Output of a DFT surrogate for known or invented materials (not calculations).

perovskite YRuO<sub>3</sub> | ML-HSE | n 2.60